A fitted model's guesses for real and hypothetical materials (not first-principles results)

Rb5SbO4F2 in Amm2 by ML-r2SCAN => electron effective mass for density of states calculations 0.52 m0
Ni3Cu4Zn2 in C2/m by ML-r2SCAN => cohesive energy 3.68 eV/atom
Y4TiAl25Ga2Pt9 in Amm2 by ML-r2SCAN => D_calc 6.97 g/cm³
Cd2ZrF8 in C2/m, for T = 300 K by ML-r2SCAN => phonon thermal diffusivity D_ph 0.79 mm²/s